ML-DD-r²SCANH with spin-orbit coupling predicts that Ba₈Mg₁₁As₈Se₇ in P2₁, monoclinic has a predicted electronic band gap of 2.26 eV. ML-r²SCAN+rVV10 gives CaAl₄Se₇ in Pc, monoclinic a modulus of rigidity (G) of 14.3 GPa. ML-r²SCAN+rVV10 gives monolayer GeSe on ZrSiSe an energy per unit area to separate the interface into unrelaxed slabs of 0.35 J/m². ML-r²SCAN+U predicts that BaMgNi(PO₄)₂ in P1̄, triclinic has a ΔE_f of -2.74 eV/atom.